Output of a DFT surrogate (not simulated directly)

[ML-r2SCAN meta-GGA] OsIr2Al2Ge5 [I4/mmm]: electrical resistivity at 300 K = 58 μΩ·cm
[ML-r2SCAN meta-GGA] ScTaRh6 [Fm-3m]: G = 135 GPa
[ML-r2SCAN meta-GGA] K2Ca2(SO4)3 [P21/c]: isotopically pure average lattice thermal conductivity at 300 K (r2SCAN, BTE) = 0.84 W m-1 K-1
[ML-r2SCAN meta-GGA] MnNi5 [C2/m]: bulk modulus = 195 GPa
[ML-HSE06 hybrid DFT] cubic ordered In0.875Al0.125P [F-43m, No. 216], Sn atom occupying an In lattice site (remark: further charges may be stable): (0/+1) charge transition level above the VBM = 1.70 eV
[ML-r²SCAN+rVV10] amorphous As13Se43Al44 (remark: a learned potential made the glass): modulus of elasticity in tension = 43.6 GPa
[ML-RPBE] triclinic Ag2Fe2O5Zr [P-1, No. 2], (01-3) facet: RPBE ΔE_ads(*O) = 1.17 eV
[ML-r²SCAN with HSE06 band edges] monoclinic O7Si2Sr2Zn [C2/c, No. 15], Li atom occupying a Sr lattice site, Δμ at the growth limit of lowest defect ΔH_f (remark: further charges may be stable): defect formation enthalpy with the Fermi energy at midgap = 0.62 eV